These calculated values have been blurred a little, so none is exact

wurtzite GaN in P63mc, Sn on Ga's site next to interstitial H | approximate HSE | binding energy Eb (> 0 is attractive) for neutral pair from neutral constituents: 1.45 eV
hafnon (HfSiO₄), pair made of an Al atom occupying a Si lattice site and a N atom occupying an O lattice site (Al_Si–N_O) | approximate HSE (remark: the host may rearrange around Al_Si–N_O(+2)) | (2+/3+) triple donor level above the valence band: 2.28 eV
zinc-blende ZnSe in F4̄3m, Ruᵢ diffusion, neutral, unpaired electrons: 2 | approximate HSE | migration barrier in all three dimensions: 0.5 eV
β-Si3N4 in P63/m, C on Si's site next to interstitial O | approximate HSE (remark: C_Si–O_i(0) can rearrange into a lower defect; C_Si–O_i can rearrange into a lower defect) | binding energy Eb (> 0 is attractive) for neutral pair from neutral constituents: 1.43 eV
ZrHfO₄ in Pc, pair made of a Ga atom occupying a Hf lattice site and a Si atom occupying a Hf lattice site (Ga_Hf–Si_Hf), an ordered alloy | approximate HSE (remark: some electrons of Ga_Hf–Si_Hf(-3) may be the host's own; some electrons of Si_Hf(-2) may be the host's own) | binding energy Eb (> 0 is attractive) for (Ga_Hf-Si_Hf)′′′ from Ga_Hf′ + Si_Hf′′: 0.12 eV
GaP in F-43m, Si migration by the interstitial mechanism, zinc-blende, charge +2 | approximate r²SCAN | migration barrier in all three dimensions: 1.14 eV
monoclinic HfO₂ in P2₁/c, pair made of an Y atom occupying a Hf lattice site and an interstitial H atom (Y_Hf–Hᵢ) | approximate HSE | binding energy Eb (> 0 is attractive) for (Y_Hf-Hᵢ)× from Y_Hf′ + Hᵢ•: -0.1 eV
alpha-quartz SiO2 in P3221, interstitial O next to interstitial O | approximate HSE | binding energy Eb (> 0 is attractive) for (Oᵢ-Oᵢ)′ from Oᵢ′ + Oᵢ×: 1.84 eV
argutite (GeO₂), pair made of an As atom occupying a Ge lattice site and the Ge vacancy (As_Ge–V_Ge) | approximate HSE (remark: As_Ge–v_Ge(+1) can rearrange into a lower defect; the host may rearrange around As_Ge–v_Ge(+1); the host may rearrange around As_Ge–v_Ge(0); As_Ge–v_Ge can rearrange into a lower defect) | (0/+) donor level above the valence band: 1.04 eV
cubic diamond (C), pair made of Al at a substitutional site and Be at a substitutional site (Al_C–Be_C) | approximate HSE | binding energy Eb (> 0 is attractive) for Fermi level at the valence band maximum: 5.53 eV
zinc-blende SiGe, pair made of the Si vacancy and the Si vacancy (V_Si–V_Si), an ordered alloy | approximate HSE (remark: v_Si–v_Si(-2) can rearrange into a lower defect; v_Si–v_Si can rearrange into a lower defect) | binding energy Eb (> 0 is attractive) for (V_Si-V_Si)′′ from V_Si′ + V_Si′: 0.65 eV
4H-SiC in P6₃mc, Znᵢ diffusion, neutral | approximate r²SCAN | migration barrier in the (0 0 1) plane: 1.06 eV
2H-MoS₂ in P6₃/mmc, pair made of a Ta atom occupying a Mo lattice site and the S vacancy (Ta_Mo–V_S) | approximate HSE | binding energy Eb (> 0 is attractive) for (Ta_Mo-V_S)′′ from Ta_Mo′ + V_S′: -0.13 eV
bixbyite Y₂O₃, pair made of a Ca atom occupying an Y lattice site and a N atom occupying an O lattice site (Ca_Y–N_O) | approximate HSE | (−/+) transition level above the valence band: 1.58 eV
diamond-cubic Ge in Fd-3m, P on Ge's site next to a vacancy of Ge | approximate HSE | (2−/−) double acceptor level above the valence band: 0.4 eV
ZnGaInO₄ in P2/m, pair made of a Sn atom occupying an In lattice site and the O vacancy (Sn_In–V_O), an ordered alloy | approximate HSE | (+/3+) transition level above the valence band: 2.06 eV